Machine-learned estimates follow: all values approximate what the named method would give, and none is a calculation or measurement. Some random noise has been added.

[ML-predicted HSE06] The pairwise binding energy for the 1NN complex of F at an interstitial site with one Au atom in an interstitial position in MgO (Fm-3m) (remark: all defects neutral) is about 2.94 eV.
In ML-predicted r2SCAN+rVV10, the work of separation associated with a layer of Rh(111) on a substrate of β-NaFeO2-type LiGaO2(010) with a sheet density of 1.0e15 Si atoms per cm² sandwiched between them (remark: this method failed a lab check: a work of adhesion's change between two substrates) is about 1.3 J/m2.
The ML-predicted r2SCAN data give the best-site segregation energy for the Zn_Si substitutional defect located at the Si(001)/HfGe2 boundary (remark: an idealized interface) as -2.0 eV.
The ML-predicted HSE06 number for the neutral-state binding energy of a pair of adjacent defects in SiGe (F-43m) comprising Al at a site normally held by Si and Be at a site normally held by Ge is -0.3 eV.
What does ML-predicted r2SCAN give for the segregation energy (best interface site versus semiconductor bulk, negative values favour pile-up) of the N interstitial at the junction of TaMoN and Si(001) (remark: an idealized interface)? -3.4 eV.
For the pair binding strength (energy by which the neutral pair lies below its separate neutral constituents) for the F_i defect paired with the Zn_Ga substitutional defect at nearest-neighbour distance in GaN (P63mc), the ML-predicted HSE06 value is about 1.1 eV.
The relaxed adhesion energy (work per area to split the interface, minimized over which surface keeps the impurity) that ML-predicted r2SCAN assigns to orthorhombic perovskite-type SrHfO3(001) coated with Rh(111), with 5.3e14 N atoms per square centimetre at the boundary (remark: not checked against measurements) is 0.6 J/m2.
The ML-predicted HSE06 neutral-pair binding energy for the Bi_Ge substitutional defect with Hf at a site normally held by Si as its nearest neighbour in SiGe, ordered as zinc blende (the real alloy is random) is 1.3 eV.
